Rough figures, taken from calculations and perturbed at random.

For the Schottky barrier Φp for the trigonal Ni2In3(01-11)/tetragonal Ba2OTe(001) interface (remark: this method failed a lab check: a barrier's change between two metals on one substrate), the approximate r2SCAN+rVV10 with HSE06 band edges value is about 2.31 eV.
Approximate r2SCAN with hybrid band edges puts the valence band step from La0.6Al0.4O1.5 to InGaSb2 for amorphous La0.6Al0.4O1.5 on InGaSb2 (remark: a learned potential made the glass; this method failed its lab check) at 3.02 eV.
In the approximate r2SCAN+rVV10 with HSE06 band edges description of the Ta(111)–monolayer SnS interface (remark: the sheet didn't stay whole; this method failed a lab check: a barrier's change between two contacts, against spectra), the Schottky barrier Φp is 1.10 eV.
The value we adopt for the approximate r2SCAN with HSE06 band edges Schottky barrier Φp of YIn on ZnO(10-10) (remark: this method failed its lab check) is about 2.53 eV.
Based on approximate r2SCAN with HSE06 band edges, the Schottky barrier Φp for Ga deposited on CdSe(10-10) (remark: this method failed a lab check: a barrier's change between two contacts on one III–V crystal; this method failed a lab check: a barrier's change between two nitrides or other such compounds on Si or Ge) is estimated at about 1.68 eV.
When Pm-3m NbRh3(110) on P21/m TiS3(10-1) (remark: this method failed a lab check: a barrier's change between two metals on one substrate) is treated with approximate r2SCAN+rVV10 with HSE06 band edges, the Schottky barrier Φp is about 0.61 eV.
For the Schottky barrier Φp for the hexagonal Ti(10-10)/tetragonal CdAs2(110) interface (remark: this method failed a lab check: a barrier's change between two metals on one substrate), the approximate r2SCAN+rVV10 with HSE06 band edges value is 0.7 eV.
For ZrZn2 deposited on GaN(000-1) (remark: this method failed its lab check), the approximate r2SCAN with HSE06 band edges Schottky barrier Φp is about 2.8 eV.
Here the Schottky barrier Φp for the fcc Rh(110)/palmierite-type Ba3V2O8(01-12) interface (remark: this method failed a lab check: a barrier's change between two metals on one substrate) is given by approximate r2SCAN+rVV10 with HSE06 band edges as about 3.92 eV.
